Estimates for ideal, clean interfaces

NiAs-type RhTe(10-11) on top of orthorhombic Ag3AsS4(010) was studied in ML-estimated r2SCAN+rVV10 (remark: this method failed a lab check: work of separation), where its work of interfacial separation equals 1.3 J/m2.